# Values estimated by a neural network for known or invented materials (not calculations)

Formula	Symmetry	Theory	Mean linear thermal expansion coefficient at 300 K from r2SCAN [ppm/°C]
Ta2Ti2ZnPtN2	R3, #146	ML-r2SCAN, quasi-harmonic to first order	6.9
Mg3NbPt12	I-43m	ML-r2SCAN, quasi-harmonic to first order	9.7
CuAg2Ge2Si3P6	I-42m, #121	ML-r2SCAN, quasi-harmonic to first order	8.4
CaGdPd2As2	P6_3/mmc, #194	ML-r2SCAN, quasi-harmonic to first order	13.1